Estimates for ideal, clean interfaces

TiSi₂(001) (Cmcm) on AlB2-type ThNi₂(101̄0) was studied in estimated r2SCAN+rVV10, where its work of separation per unit area equals 4.5 J m-2.

Within estimated r2SCAN+rVV10, B2 VTc(100) on orthorhombic Zn₂SnO₄(010) [spinel (110)] (remark: this method failed a lab check: work of separation) is found to have a work of separation per unit area of 4.5 J m-2.

hexagonal YB₂(101̄1) on hexagonal YCu₅(0001) was studied in estimated r2SCAN+rVV10, where its work of separation per unit area equals 2.7 J m-2.

cubic NaCl(100) on orthorhombic LaInO₃(100) was studied in estimated r2SCAN+rVV10, where its work of separation per unit area equals 0.5 J m-2.

Within estimated r2SCAN+rVV10, orthorhombic Pt₃Ge₂(001) on rhombohedral RbNdS₂(0001) (remark: this method failed a lab check: work of separation) is found to have a work of separation per unit area of 0.4 J m-2.

hexagonal Mo₂GaC(0001) on cubic ScPt₃(111) was studied in estimated r2SCAN+rVV10, where its work of separation per unit area equals 4.7 J m-2.

Within estimated r2SCAN+rVV10, D0a TaNi₃(001) on tetragonal CoPt(001) is found to have a work of separation per unit area of 4.3 J m-2.

hexagonal Zr₅Al₃C(101̄0) on trigonal TiTe₂(0001) was studied in estimated r2SCAN+rVV10, where its work of separation per unit area equals 1.3 J m-2.